Surrogate-model predictions

Q: What does ML-hybrid DFT (HSE06) give for the (Li_Al + V_As) complex in zinc blende AlAs in F-43m, no. 216?
A: The binding energy (positive if they attract) (Li_Al(-2) + v_As(+1) → Li_Al–v_As(-1)) is 1.7 eV.